Approximate values from a learned model for possibly hypothetical materials (not calculations).

[ML-r2SCAN meta-GGA] BeCu/Cd₂SeTe (001) contact: specific interface energy γ_i = 1.12 J/m2
[ML-r2SCAN meta-GGA] Ti₃SiC₂/Ge (111) contact: specific interface energy γ_i = -0.71 J/m2
[ML-r2SCAN meta-GGA] VRh₃/InGaP₂ (110) contact: specific interface energy γ_i = 0.01 J/m2
[ML-r2SCAN meta-GGA] NiGe/ZnTe (110) contact: specific interface energy γ_i = 1.23 J/m2
[ML-r2SCAN meta-GGA] ScRe₂/AlN (101̄0) contact: specific interface energy γ_i = 2.11 J/m2
[ML-r2SCAN meta-GGA] TaB/GaN (0001) contact: specific interface energy γ_i = 1.69 J/m2
[ML-r2SCAN meta-GGA] NbNi₃/Si (001) contact, with interfacial Se: specific interface energy γ_i = 0.24 J/m2
[ML-r2SCAN meta-GGA] ErAs/O-terminated diamond (110) contact: specific interface energy γ_i = -1.80 J/m2
[ML-r2SCAN meta-GGA] ScAu on In2AsP(001): specific interface energy γ_i = -0.26 J/m2
[ML-r2SCAN meta-GGA] Ta₃Sb/AlGaSb₂ (001) contact: specific interface energy γ_i = 1.03 J/m2
[ML-r2SCAN meta-GGA] TiRh₃/BeTe (001) contact: specific interface energy γ_i = 0.62 J/m2
[ML-r2SCAN meta-GGA] Zr₂Si/GaN (0001) contact: specific interface energy γ_i = -0.92 J/m2
[ML-r2SCAN meta-GGA] LaPd5 on F-terminated diamond(110): specific interface energy γ_i = -4.05 J/m2
[ML-r2SCAN meta-GGA] ZrSi₂/ZnTe (110) contact: specific interface energy γ_i = 0.57 J/m2
[ML-r2SCAN meta-GGA] V₃Si/CdS (0001) contact: specific interface energy γ_i = 0.24 J/m2
[ML-r2SCAN meta-GGA] ScRu/Ga₂AsSb (001) contact: specific interface energy γ_i = -0.44 J/m2
[ML-r2SCAN meta-GGA] TiCr₂/Ge (001) contact: specific interface energy γ_i = 0.39 J/m2
[ML-r2SCAN meta-GGA] AuCu/InAs (001) contact: specific interface energy γ_i = 0.68 J/m2
[ML-r2SCAN meta-GGA] MoAl₅/4H-SiC (0001̄) contact: specific interface energy γ_i = 1.71 J/m2
[ML-r2SCAN meta-GGA] TaPd₂/Cd₂SeTe (110) contact: specific interface energy γ_i = 0.79 J/m2
[ML-r2SCAN meta-GGA] Be on AlAs(001): specific interface energy γ_i = 1.75 J/m2
[ML-r2SCAN meta-GGA] La3S4 on InGaAs2(110): specific interface energy γ_i = 0.54 J/m2
[ML-r2SCAN meta-GGA] Hf₂Ni/BeTe (110) contact: specific interface energy γ_i = 0.40 J/m2
[ML-r2SCAN meta-GGA] TaPt₂/Ge (110) contact: specific interface energy γ_i = 0.79 J/m2